monoclinic YbSiF7 (No. 4), temp. 300 K by ML-DFT (r2SCAN) → monoisotopic lattice thermal conductivity 2.1 W/(m·K)
cubic silver thioarsenite (No. 198) by ML-DFT (r2SCAN) → κ_L (avg., isotopically pure, 300 K, r2SCAN-BTE) 0.3 W/(m·K)
Ba4BeNb2NiO12 (Fm-3m), at 300 K by ML-r²SCAN+U → monoisotopic lattice thermal conductivity 6 W/(m·K)
monoclinic Fe2V3NbSr3O16 (No. 11), temp. 300 K by ML-r²SCAN+U → monoisotopic lattice thermal conductivity 1.7 W/(m·K)